To the reader: each result here is what a machine-learned model estimates the named functional would give, not a calculation or measurement. Some random noise has been added.

[ML-HSE06] The neutral-state binding energy for a single W interstitial immediately neighbouring an interstitial C atom in SiGe (F-43m) is 1.4 eV.
ML-HSE06 puts the neutral-pair binding energy (positive when the pair is more stable than its separate neutral parts) for a complex of the Hf interstitial and N on a host lattice site at nearest-neighbour separation in Ge at 2.71 eV.
For the Co(0001)/rutile-type TiO2(101) interface with C at 9.3 atoms per nm² (remark: this method failed a lab check: a work of adhesion's change between two substrates), the ML-r2SCAN+rVV10 relaxed separation work is 0.8 J/m².
At the ML-HSE06 level, the complex binding energy (sum of the two neutral formation energies minus that of the neutral pair) for a single H atom replacing S as a nearest neighbour of Br on the S sublattice in MoS2 (P63/mmc) is 1.0 eV.
